{"formula": "C7H7SiO2S", "sg": "P21/c", "xc": "ML-r²SCAN+rVV10", "hole effective mass mp* [m_0]": 5.2}
{"formula": "Ca2GdSbO6", "sg": "Pc", "case": "Ca_Sb", "xc": "ML-HSE06", "remark": "further charges may be stable", "(0/-) acceptor level above the valence band [eV]": 1.15}